Estimates for ideal, clean interfaces

Pt(001) on MoSi2(101) (molybdenum disilicide structure) / surrogate r2SCAN+rVV10 (remark: this method has passed no lab check, and failed one on pairs that react) / ideal work of separation 4.75 J/m^2
tetragonal PdHg(111)/rhombohedral Bi4Te3(10-14) / surrogate r2SCAN+rVV10 (remark: this method failed a lab check: work of separation) / ideal work of separation 1.6 J/m^2